compound & symmetry & system & theory & remark & result \\
\hline
GaSb$_{0.625}$P$_{0.375}$–Ge heterointerface, (001) orientation, at the in-plane lattice constant of GaP & - & - & ML-HSE06 + SOC & this method failed a lab check & hole barrier from the first layer into the second 0.09 eV \\
trigonal ordered Mg$_{0.5}$Zn$_{0.5}$Se & #156 & antisite Zn on the Se sublattice & ML-r2SCAN+rVV10 with HSE06 band edges & further charges may be stable & transition level above valence band (0/-1) 2.54 eV \\
orthorhombic Ag$_{3}$IBr$_{2}$ & #44 & (0 1 0)-oriented surface & ML-r2SCAN+rVV10 & - & ionization energy 6.18 eV \\
AlP–GaSb$_{0.0625}$P$_{0.9375}$ heterointerface, (001) orientation, at the in-plane lattice constant of GaP & - & - & ML-HSE06 + SOC & this method failed a lab check & electron barrier from the first layer into the second 0.57 eV \\
F-43m GaSb(111)A on P-3m1 MgAl2C2(0001) & - & - & ML-r2SCAN+rVV10 & this method failed a lab check & work of separation 0.90 J/m² \\
hexagonal hafnium & #194 & Cu as a dilute alloying solute & ML-r2SCAN & - & heat of solution from its element 0.66 eV \\
Al0.4375Ga0.5625As0.625Sb0.375/In0.0625Al0.9375As0.5625Sb0.4375 on GaSb(001) & - & - & ML-HSE06 + SOC & this method failed a lab check & hole barrier from the first layer into the second 0.27 eV \\
ZnAs2O4 & P21/c & - & ML-HSE06 & - & predicted band gap 4.93 eV \\